Estimated by a model fitted to DFT

1. orthorhombic YF3, interstitial Co atoms in charge state 0: ML-r2SCAN activation energy for migration 0.8 eV
2. zinc-blende GaAs, C interstitial in charge state -2: ML-r2SCAN migration enthalpy 1.03 eV
3. GaSb (F-43m), Sr hopping via vacancies, zinc-blende, on Ga's site, paired with a vacancy of Ga, charge -4: ML-estimated r2SCAN migration barrier 2.2 eV
4. Ge (Fd-3m), Au interstitial with charge +1, diamond-cubic: ML-estimated r2SCAN migration barrier 0.19 eV
5. LiTaO3 (R3c), Al in interstitial configuration, q = +1, rhombohedral: ML-r2SCAN energy barrier for diffusion (excluding formation) 1.47 eV
6. zinc-blende ZnSe, interstitial As in the +1 charge state: ML-predicted HSE06 energy barrier for diffusion (excluding formation) 0.71 eV
7. bixbyite Y2O3, Ga_O–V_O pair, q = +1: estimated r2SCAN diffusion barrier 2.18 eV
8. CdTe, interstitial Hf atom [+3], zinc-blende: ML-r2SCAN migration enthalpy 1.37 eV
9. SiC (F-43m), interstitial O atoms carrying total charge -2, 3C: ML-predicted r2SCAN migration enthalpy 2.89 eV
10. SrTiO3 (I4/mcm), Al(i), q = +3, tetragonal: ML-predicted r2SCAN rate-limiting migration barrier 1.04 eV
11. ZnTe (F-43m), vacancy-mediated carbon diffusion, zinc-blende, on Te's site, paired with a vacancy of Te, charge 0: ML-estimated HSE06 migration enthalpy 1.95 eV
12. bcc Nb, He on interstitial sites: surrogate r2SCAN hopping barrier for long-range diffusion 0.16 eV
13. MoS2, H interstitial in the -1 charge state, bulk 2H: ML-HSE06 hopping barrier for long-range diffusion 0.79 eV
14. zinc-blende ZnS, interstitial As atom carrying total charge -1: surrogate r2SCAN migration barrier 0.76 eV
15. Ga2O3 (C2/m), W_Ga-V_Ga pair, q = 0, β-phase: estimated r2SCAN rate-limiting migration barrier 2.94 eV
16. monoclinic hafnium(IV) oxide (P2₁/c, no. 14), diffusion of interstitial vanadium, +2 charge state: ML-predicted DFT-r2SCAN migration barrier 2.93 eV